Machine-learning estimates, not calculations

With ML-HSE06, we obtain for migration of the Ru interstitial in BeO (P6_3mc, no. 186) (wurtzite, q = +2) a migration barrier of 2.11 eV.
With surrogate HSE06, we obtain for the (Ga(Y) + Y(O)) complex in bixbyite Y2O3 an E_b for (Ga(Y)–Y(O))[2−] from Ga(Y)[−] + Y(O)[−] (positive if bound) of 2.09 eV.
With surrogate HSE06, we obtain for the (Fe(In) + Sr(Ga)) complex in InGaZnO4 (P2/m, no. 10) (alloy with ordered site occupancy) an E_b for Fermi energy at mid-gap (positive if bound) of 0.18 eV.
Calculations on Sb on La's site next to Se on O's site in rhombohedral LaAlO3 (R-3c) with estimated HSE06 yield an E_b for (Sb(La)–Se(O))[2−] from Sb(La)[2−] + Se(O)[0] (positive if bound) of 0.75 eV.
With ML-estimated HSE06, we obtain for the (As(Si) + Ti(Si)) complex in zircon (ZrSiO4) an E_b for (As(Si)–Ti(Si))[+] from As(Si)[+] + Ti(Si)[0] (positive if bound) of 0.06 eV.
With ML-predicted HSE06, we obtain for the La–vacancy pair moving on the Zn sublattice in ZnSe (q = -1) a migration barrier of 1.79 eV.
With ML-predicted r2SCAN, we obtain for the P–vacancy pair moving on the Al sublattice in Al2O3 (C2/m, no. 12) (θ-phase, q = -1) a migration barrier of 3.72 eV.
With surrogate HSE06, we obtain for Sn on Ge's site next to interstitial Mn in zinc-blende SiGe (F-43m) (an ordered alloy) an E_b for (Sn(Ge)–Mn(i))[+] from Sn(Ge)[0] + Mn(i)[+] (positive if bound) of 0.17 eV.
With estimated r2SCAN, we obtain for Co migration by the interstitial mechanism in SiC (F-43m) (3C, charge +3) a migration barrier of 3.52 eV.
With ML-HSE06, we obtain for interstitial C next to interstitial N in wurtzite GaN (P63mc) (remark: shallow levels aren't counted) a transition level ε(0/−) measured from the VBM of 2.83 eV.
With estimated HSE06, we obtain for Sn on Ga's site next to interstitial N in CuAu-I ordered InGaAs2 (P-4m2) (an ordered alloy) an E_b for (Sn(Ga)–N(i))[+] from Sn(Ga)[+] + N(i)[0] (positive if bound) of 0.06 eV.
With ML-HSE06, we obtain for interstitial Na next to interstitial Ni in monoclinic HfO2 (P21/c) (remark: shallow levels aren't counted) a transition level ε(2+/+) measured down from the CBM of 2.69 eV.
Calculations on the (Al(B) + Ga(B)) complex in h-BN with ML-predicted HSE06 yield an E_b for Fermi energy at the valence band edge (positive if bound) of 0.12 eV.
With ML-HSE06, we obtain for the (C(N) + Ta(Si)) complex in beta-Si3N4 (P6_3/m, no. 176) an E_b for (C(N)–Ta(Si))[+] from C(N)[0] + Ta(Si)[+] (positive if bound) of -0.19 eV.
Calculations on the (Al(Si) + Zn(Si)) complex in low quartz (SiO2) with ML-HSE06 (remark: shallow levels aren't counted) yield a transition level ε(2−/3−) measured from the VBM of 4.51 eV.
Calculations on migration of the Ni interstitial in AlN (q = +1) with ML-HSE06 yield a migration barrier of 1.03 eV.
With ML-HSE06, we obtain for the (Te(O) + W(Si)) complex in Si2N2O (Cmc2_1, no. 36) an E_b for (Te(O)–W(Si))[+] from Te(O)[0] + W(Si)[+] (positive if bound) of 1.12 eV.
With estimated HSE06, we obtain for the (Fe(Mg) + Cr(i)) complex in MgO (remark: shallow levels aren't counted) a transition level ε(2+/+) measured from the VBM of 3.04 eV.
Calculations on the (Ba(In) + Ge(In)) complex in c-In2O3 with ML-HSE06 yield an E_b for neutral pair from neutral constituents (positive if bound) of 2.59 eV.
Calculations on Mo migration by the interstitial mechanism in GaSb (F-43m) (zinc-blende, charge +2) with ML-predicted r2SCAN yield a migration barrier of 0.95 eV.
Calculations on migration of the Sb interstitial in GaP (q = +3) with ML-predicted HSE06 yield a migration barrier of 1.64 eV.
With surrogate r2SCAN, we obtain for the Hf–vacancy pair moving on the Sc sublattice in Sc2O3 (Ia-3, no. 206) (bixbyite, q = -2) a migration barrier of 3.29 eV.
Calculations on Hf migration by the vacancy mechanism in W (Im-3m) (bcc, on W's site, paired with a vacancy of W) with ML-r2SCAN yield a migration barrier of 2.03 eV.
With ML-estimated HSE06, we obtain for the (Ca(B) + Sb(B)) complex in c-BAs an E_b for (Ca(B)–Sb(B))[2+] from Ca(B)[0] + Sb(B)[2+] (positive if bound) of 0.36 eV.
Calculations on the F–vacancy pair moving on the As sublattice in AlAs (q = -1) with surrogate HSE06 yield a migration barrier of 2.55 eV.
Calculations on the (Nb(Zn) + Te(i)) complex in ZnTe with ML-HSE06 yield an E_b for Fermi energy at the valence band edge (positive if bound) of 0.17 eV.
With estimated HSE06, we obtain for the (Re(Mo) + Y(Mo)) complex in 2H-MoS2 (P6_3/mmc, no. 194) an E_b for neutral pair from neutral constituents (positive if bound) of 1.54 eV.
Calculations on the (I(O) + Re(Hf)) complex in ordered Hf0.5Zr0.5O2 (Pc, no. 7) (alloy with ordered site occupancy) with surrogate HSE06 yield an E_b for (I(O)–Re(Hf))[6+] from I(O)[3+] + Re(Hf)[3+] (positive if bound) of -0.82 eV.
Calculations on the (F(i) + Fe(i)) complex in Ge with ML-estimated HSE06 yield an E_b for neutral pair from neutral constituents (positive if bound) of 1.06 eV.
Calculations on the (Re(Zr) + Si(O)) complex in monoclinic ZrO2 (P2_1/c, no. 14) with surrogate HSE06 yield an E_b for (Re(Zr)–Si(O))[6+] from Re(Zr)[2+] + Si(O)[4+] (positive if bound) of -0.68 eV.
With ML-predicted HSE06, we obtain for the (Re(Ti) + Co(i)) complex in rutile TiO2 an E_b for (Re(Ti)–Co(i))[4+] from Re(Ti)[2+] + Co(i)[2+] (positive if bound) of -0.09 eV.
Calculations on the (Be(i) + O(i)) complex in ZnO with ML-predicted HSE06 yield an E_b for neutral pair from neutral constituents (positive if bound) of 0.41 eV.